Estimated by a model fitted to DFT

[ML-estimated DFT-HSE06] rhombohedral LAO, barium substituting for aluminum paired with tungsten substituting for lanthanum: binding energy of the complex (energy cost of separating the pair) for neutral pair from neutral constituents = 3.53 eV
[ML-predicted DFT-HSE06] ferroelectric orthorhombic hafnia, carbon substituting for oxygen paired with vanadium in an interstitial position: binding energy of the complex (energy cost of separating the pair) for (C_O–vanadium_i)^{7+} from C_O^{4+} + vanadium_i^{3+} = -1.19 eV
[surrogate DFT-HSE06] anatase (titanium dioxide), nitrogen substituting for oxygen paired with beryllium in an interstitial position: binding energy of the complex (energy cost of separating the pair) for (N_O–Be_i)^{7+} from N_O^{5+} + Be_i^{2+} = -0.79 eV
[ML-DFT-HSE06] 2H-molybdenum disulphide, strontium substituting for molybdenum paired with hydrogen in an interstitial position: binding energy of the complex (energy cost of separating the pair) for (Sr_Mo–H_i)^{+} from Sr_Mo^{0} + H_i^{+} = 0.84 eV
[surrogate DFT-HSE06] 4H-silicon carbide (P6_3mc), nickel substituting for silicon paired with selenium substituting for carbon: binding energy of the complex (energy cost of separating the pair) for (Ni_Si–Se_C)^{+} from Ni_Si^{-} + Se_C^{2+} = 1.75 eV
[ML-DFT-HSE06] zinc-blende GaSb (F-43m), vacancy of Sb next to interstitial Li: binding energy of the complex (energy cost of separating the pair) for (V_Sb–Li_i)^{2-} from V_Sb^{-} + Li_i^{+} + 2 e⁻ = 0.97 eV
[ML-DFT-HSE06] magnesium oxide, iron substituting for magnesium paired with sodium in an interstitial position: binding energy of the complex (energy cost of separating the pair) for (Fe_Mg–Na_i)^{3+} from Fe_Mg^{2+} + Na_i^{+} = -0.82 eV
[ML-estimated DFT-HSE06] zinc-blende SiGe (F-43m), Co on Si's site next to Sn on Si's site, an ordered alloy: binding energy of the complex (energy cost of separating the pair) for neutral pair from neutral constituents = 0.07 eV
[ML-predicted DFT-HSE06] β-gallium(III) oxide (C2/m), copper in an interstitial position paired with hydrogen in an interstitial position: binding energy of the complex (energy cost of separating the pair) for Fermi energy at the conduction band edge = 0.97 eV
[ML-estimated DFT-HSE06] diamond-cubic Ge (Fd-3m), Se on Ge's site next to Te on Ge's site: binding energy of the complex (energy cost of separating the pair) for neutral pair from neutral constituents = 0.42 eV
[ML-estimated DFT-HSE06] m-zirconium dioxide, beryllium substituting for zirconium paired with carbon substituting for oxygen: binding energy of the complex (energy cost of separating the pair) for (Be_Zr–C_O)^{0} from Be_Zr^{2-} + C_O^{2+} = 3 eV
[ML-estimated DFT-HSE06] α-aluminum oxide, nitrogen substituting for oxygen paired with sulfur substituting for oxygen: binding energy of the complex (energy cost of separating the pair) for neutral pair from neutral constituents = 0.42 eV
[ML-predicted DFT-HSE06] beta-silicon nitride (P6_3/m), zinc substituting for silicon paired with hydrogen in an interstitial position: binding energy of the complex (energy cost of separating the pair) for Fermi energy at mid-gap = 2.06 eV
[ML-DFT-HSE06] cubic calcium fluoride, rhenium substituting for calcium paired with beryllium in an interstitial position: binding energy of the complex (energy cost of separating the pair) for (Re_Ca–Be_i)^{3+} from Re_Ca^{+} + Be_i^{2+} = -0.36 eV
[ML-DFT-HSE06] diamond cubic Si (Fd-3m), interstitial H next to interstitial Li: binding energy of the complex (energy cost of separating the pair) for (H_i–Li_i)^{2+} from H_i^{+} + Li_i^{+} = -0.31 eV
[ML-predicted DFT-HSE06] gallium nitride, fluorine substituting for nitrogen paired with a gallium interstitial: binding energy of the complex (energy cost of separating the pair) for neutral pair from neutral constituents = 1.93 eV
[surrogate DFT-HSE06] C (Fd-3m), Al on C's site next to Zn on C's site: binding energy of the complex (energy cost of separating the pair) for neutral pair from neutral constituents = 3.99 eV
[ML-estimated DFT-HSE06] C-type scandia, carbon substituting for oxygen paired with gallium substituting for scandium: binding energy of the complex (energy cost of separating the pair) for (C_O–Ga_Sc)^{6+} from C_O^{6+} + Ga_Sc^{0} = 1.03 eV
[surrogate DFT-HSE06] cadmium telluride, arsenic substituting for tellurium paired with nitrogen substituting for tellurium: binding energy of the complex (energy cost of separating the pair) for Fermi energy at the conduction band edge = -0.17 eV
[estimated DFT-HSE06] aluminum nitride, silicon substituting for aluminum paired with beryllium in an interstitial position: binding energy of the complex (energy cost of separating the pair) for (Si_Al–Be_i)^{3+} from Si_Al^{+} + Be_i^{2+} = -1.16 eV
[estimated DFT-HSE06] indium phosphide, arsenic substituting for phosphorus paired with sulfur substituting for phosphorus: binding energy of the complex (energy cost of separating the pair) for neutral pair from neutral constituents = -0.03 eV
[surrogate DFT-HSE06] zinc oxide, phosphorus substituting for zinc paired with a zinc interstitial: binding energy of the complex (energy cost of separating the pair) for (P_Zn–Zn_i)^{5+} from P_Zn^{3+} + Zn_i^{2+} = -2.3 eV
[surrogate DFT-HSE06] rutile GeO2 (P42/mnm), Sb on Ge's site next to interstitial Na: binding energy of the complex (energy cost of separating the pair) for Fermi energy at the valence band edge = -0.36 eV
[ML-estimated DFT-HSE06] HfZrO4 (Pc), Ag on Hf's site next to Sr on Hf's site, an ordered alloy: binding energy of the complex (energy cost of separating the pair) for (Ag_Hf–Sr_Hf)^{0} from Ag_Hf^{0} + Sr_Hf^{0} = 1 eV